None of the values below was calculated or measured; each is a machine-learned estimate of what the named method would yield. Some random noise has been added.

As for the Ru interstitial at the interface of Si(110) with an overlayer of GdSi (FeB type) (remark: an idealized interface), the segregation energy (negative when the best interface site is more stable than a site inside the semiconductor) with ML-predicted r2SCAN comes out at -3.1 eV.
Based on ML-predicted r2SCAN, the interface segregation energy (lowest-energy interface site minus semiconductor bulk site) for an interface between Hf3Ge2 and Si(001) containing an extra vanadium atom between lattice sites (remark: an idealized interface) is estimated at about -2.3 eV.
For the Au_i defect at the LaPt5 (relaxed from COD 1523073)/Ge(111) interface (remark: an idealized interface), we find the ML-predicted r2SCAN dopant segregation energy (positive if the dopant prefers the semiconductor interior to every interface site) to be -2.6 eV.
According to ML-predicted r2SCAN, the interfacial segregation energy for As on the Si sublattice where Pt3Sn meets Si(001) (remark: an idealized interface) equals about -0.94 eV.
In ML-predicted r2SCAN, the segregation energy (final minus initial energy as the dopant leaves the semiconductor interior for the best interface site) associated with an interface between Au and Ge(001) containing a single O interstitial (remark: an idealized interface) is about -0.1 eV.
The ML-predicted r2SCAN number for the bulk-to-interface segregation energy of substitutional Bi on the Si site located at the SiGe(001)/HfSi2 boundary (remark: an idealized interface) is -1.1 eV.
Here the interface segregation energy for the EuSi2/Si(001) interface with a single Al atom replacing Si (remark: an idealized interface) is given by ML-predicted r2SCAN as -1.1 eV.
For one Au atom in an interstitial position at the junction of TaSi2 and Ge(111) (remark: an idealized interface), the ML-predicted r2SCAN interface segregation energy (referenced to the dopant inside the semiconductor, negative if the best interface site attracts it) is about -2.56 eV.
